compound & symmetry & system & theory & result \\
\hline
zirconium & Fm$\bar{3}$m, no. 225 & dilute limit of Te doping & ML-r2SCAN & enthalpy of dissolution of the solute from its elemental form -1.17 eV \\
ZnIn9 & P4/mmm & - & ML-r2SCAN & bulk resistivity at room temperature 13.0 uOhm cm \\